Rough figures, taken from calculations and perturbed at random.

According to approximate r2SCAN, the vacancy formation energy (Evf) for V_Ti-mediated Si_Ti diffusion in hcp titanium (P63/mmc) equals 2.64 eV.
System: V_Ti-mediated Cu_Ti diffusion in hcp titanium (P63/mmc); functional: approximate r2SCAN; vacancy formation energy (Evf): about 2.12 eV.
The approximate r2SCAN data give the vacancy formation energy (Evf) for V_Cu-mediated Mg_Cu diffusion in fcc copper (Fm-3m) as 1.4 eV.
The approximate r2SCAN functional places the vacancy formation energy (Evf) for Ga migration by the vacancy mechanism in Nb (Im-3m, bcc, on Nb's site, paired with a vacancy of Nb) at 2.8 eV.
The entry for Pt migration by the vacancy mechanism in Ti (P63/mmc, hcp, on Ti's site, paired with a vacancy of Ti) records the approximate r2SCAN vacancy formation energy (Evf) as about 2.54 eV.
